Estimated by a model fitted to DFT

Crystal & Theory & Remark & Work of separation [J/m²] \\
\hline
tetragonal FePt (101)/rhombohedral Ba$_{2}$NF (10-14) interface & surrogate r2SCAN+rVV10 & this method failed a lab check: work of separation & 1.02 \\
Cc Ga2Se3(010) on Fd-3m Bi2Sn2O7(110) & surrogate r2SCAN+rVV10 & - & 0.72 \\
P6/mmm MgB2(10-10) on P4mm BaTiO3(100) & surrogate r2SCAN+rVV10 & this method failed a lab check: work of separation & 2.75 \\
orthorhombic SrSn (010)/hexagonal MnTe (10-12) interface & surrogate r2SCAN+rVV10 & this method failed a lab check: work of separation & 0.77 \\
hexagonal TiB$_{2}$ (10-12)/cubic VH$_{2}$ (110) interface & surrogate r2SCAN+rVV10 & - & 3.91 \\
cubic CsF (100)/monoclinic Gd$_{3}$BiO$_{3}$ (100) interface & surrogate r2SCAN+rVV10 & - & 0.76 \\
cubic Sc$_{3}$InN (111)/MAX-phase V$_{2}$GaC (0001) interface & surrogate r2SCAN+rVV10 & - & 4.03 \\
CsCl-type HoHg (110)/CsCl-type TlCl (110) interface & surrogate r2SCAN+rVV10 & this method failed a lab check: work of separation & 1.39 \\
tetragonal Ta$_{3}$B$_{2}$ (100)/D03 Fe$_{3}$Si (100) interface & surrogate r2SCAN+rVV10 & - & 5.81 \\
orthorhombic PdSi (011)/orthorhombic Ag$_{2}$BaSnS$_{4}$ (010) interface & surrogate r2SCAN+rVV10 & this method failed a lab check: work of separation & 1.04 \\
γ′-Cu$_{3}$Al (100)/β-WP$_{2}$ (010) interface & surrogate r2SCAN+rVV10 & - & 1.93 \\
hexagonal LaZn$_{5}$ (10-10)/orthorhombic Ba$_{2}$ZnSb$_{2}$ (110) interface & surrogate r2SCAN+rVV10 & this method failed a lab check: work of separation & 0.99 \\